Rough figures, taken from calculations and perturbed at random

monoclinic HfO2, vacancy on the O sublattice next to Sr at a site normally held by Hf
functional: approximate HSE06
remark: the host may rearrange around Sr_Hf–v_O(+2); a lower state of Sr_Hf–v_O(+2) may be missing; the host may rearrange around Sr_Hf(+2)
pair binding energy for a Fermi level at the host's own trapped hole's level: 0.49 eV